ML-DFT (r2SCAN) predicts that Tc solute in Al at 500 K has a free energy of segregation to grain boundaries of -0.3 eV. ML-DFT (r2SCAN) predicts that B solute in Al at 700 K has a free energy of segregation to grain boundaries of -0.8 eV. ML-DFT (r2SCAN) predicts that I solute in Ni at 600 K has a free energy of segregation to grain boundaries of -1.3 eV. ML-DFT (r2SCAN) predicts that I solute in Cu at 800 K has a free energy of segregation to grain boundaries of -1.3 eV. ML-DFT (r2SCAN) gives Ti in Mo at 900 K a free energy of segregation to grain boundaries of -0.1 eV. ML-DFT (r2SCAN) gives K in W at 500 K a free energy of segregation to grain boundaries of -2.7 eV. ML-DFT (r2SCAN) gives Br solute in Mo at 400 K a free energy of segregation to grain boundaries of -1.8 eV. ML-DFT (r2SCAN) predicts that Hf solute in Ti at 600 K has a free energy of segregation to grain boundaries of -0.1 eV. ML-DFT (r2SCAN) gives Mg solute in Mo at 600 K a free energy of segregation to grain boundaries of -0.5 eV. ML-DFT (r2SCAN) gives Ba solute in Al at 700 K a free energy of segregation to grain boundaries of -2.2 eV. ML-DFT (r2SCAN) gives Li in Ti at 650 K a free energy of segregation to grain boundaries of -0.2 eV. ML-DFT (r2SCAN) predicts that Zr solute in Pt at 550 K has a free energy of segregation to grain boundaries of -0.2 eV. ML-DFT (r2SCAN) predicts that In in Al at 400 K has a free energy of segregation to grain boundaries of -0.5 eV. ML-DFT (r2SCAN) predicts that Zr solute in Co at 800 K has a free energy of segregation to grain boundaries of -1.0 eV. ML-DFT (r2SCAN) predicts that Tc solute in Ag at 500 K has a free energy of segregation to grain boundaries of 0.0 eV. ML-DFT (r2SCAN) predicts that Sn in Al at 450 K has a free energy of segregation to grain boundaries of -0.7 eV. ML-DFT (r2SCAN) gives In solute in Ag at 600 K a free energy of segregation to grain boundaries of -0.1 eV. ML-DFT (r2SCAN) predicts that N solute in Mo at 600 K has a free energy of segregation to grain boundaries of -2.1 eV. ML-DFT (r2SCAN) gives Hf in Pt at 600 K a free energy of segregation to grain boundaries of -0.1 eV. ML-DFT (r2SCAN) gives N in Al at 800 K a free energy of segregation to grain boundaries of -0.3 eV. ML-DFT (r2SCAN) gives F solute in Al at 700 K a free energy of segregation to grain boundaries of -0.7 eV. ML-DFT (r2SCAN) predicts that N in Ta at 900 K has a free energy of segregation to grain boundaries of -1.2 eV. ML-DFT (r2SCAN) predicts that Pt in an hcp Co matrix (T = 600 K) has a free energy of segregation to grain boundaries of -0.2 eV. ML-DFT (r2SCAN) predicts that Tc solute in Cu at 550 K has a free energy of segregation to grain boundaries of -0.3 eV. ML-DFT (r2SCAN) gives Sr in Ni at 400 K a free energy of segregation to grain boundaries of -2.2 eV. ML-DFT (r2SCAN) gives Nb in Ni at 400 K a free energy of segregation to grain boundaries of -0.6 eV. ML-DFT (r2SCAN) predicts that Y solute in Cu at 400 K has a free energy of segregation to grain boundaries of -1.5 eV. ML-DFT (r2SCAN) gives Zr solute in Au at 500 K a free energy of segregation to grain boundaries of -0.2 eV. ML-DFT (r2SCAN) predicts that Mn in hcp Co at 750 K has a free energy of segregation to grain boundaries of -0.2 eV. ML-DFT (r2SCAN) gives Ca solute in Al at 800 K a free energy of segregation to grain boundaries of -1.1 eV. ML-DFT (r2SCAN) gives Cr solute in Pt at 500 K a free energy of segregation to grain boundaries of 0.1 eV. ML-DFT (r2SCAN) predicts that Au solute in Cu at 850 K has a free energy of segregation to grain boundaries of -0.3 eV.